Machine-learning estimates, not calculations

ML-HSE06 run on rhombohedral LaAlO3 (R-3c), Mg replacing an Al atom next to a Mn_i interstitial (remark: shallow levels aren't counted) finished: transition level above valence band (+2/+1) = 1.96 eV
ML-predicted r2SCAN run on GeO2 (P3121), diffusing Ag interstitials in the +2 charge state, α-quartz finished: rate-limiting migration barrier = 0.25 eV
ML-HSE06 run on α-quartz silica, vanadium interstitial neighboring Si-site Ga finished: binding energy ((Ga_Si-vanadiumᵢ)⁰ formed from Ga_Si⁻¹ + vanadiumᵢ⁺¹, energy cost of separating the pair) = 1.53 eV
surrogate HSE06 run on Al2O3, interstitial Te atoms with charge +6, corundum finished: energy barrier for diffusion (excluding formation) = 4.91 eV
ML-estimated HSE06 run on wurtzite AlN, Ba occupying one Al site and Ni substituting for Al on neighbouring sites (remark: shallow levels aren't counted) finished: ε(-1/-2) referenced to the valence band edge = 2.37 eV
ML-estimated HSE06 run on β-Si3N4, substitutional I on the N site immediately neighbouring a single C atom replacing Si (remark: shallow levels aren't counted) finished: -3/-4 ionization level above the VBM = 5.78 eV
surrogate HSE06 run on c-In2O3, Ag on the In sublattice adjacent to substitutional Ti on the In site finished: binding energy of the +2 complex = -0.04 eV
ML-estimated HSE06 run on 4H-SiC, interstitial Cu in the first coordination shell of substitutional Pd on the Si site finished: charge-neutral pair binding energy = 2.72 eV
estimated HSE06 run on β-Ga2O3, In_Ga substitution beside Cd replacing a Ga atom (remark: shallow levels aren't counted) finished: 0/-1 level, VBM-referenced = 0.94 eV
ML-predicted HSE06 run on monoclinic HfO2 (P21/c), Mo_Hf-Mo_Hf pair (remark: shallow levels aren't counted) finished: 0/-1 ionization level above the VBM = 4.47 eV
surrogate HSE06 run on crystalline InGaZnO4, with Ga and Zn ordered in rows, complex of rhenium on the zinc site and an extra, interstitial oxygen atom finished: binding energy of the neutral pair = 2.26 eV
ML-estimated HSE06 run on wurtzite ZnO, Ag on Zn's site next to P on O's site finished: binding energy (positive if they attract) (Ag_Zn(-1) + P_O(-1) → Ag_Zn–P_O(-2)) = -0.39 eV